Rough figures, taken from calculations and perturbed at random

Calculations on the nearest-neighbour pair of a single Cu interstitial and Ca substituting for Hf in monoclinic HfO2 with approximate HSE06 yield a binding energy for Ca_Hf(-2) + Cu_i(+2) → Ca_Hf–Cu_i(0) of 1.45 eV. With approximate HSE06, we obtain for Hf occupying one Al site and one La atom in place of a host Al atom side by side in α-Al2O3 a +1/0 thermodynamic level (from VBM) of 6.48 eV.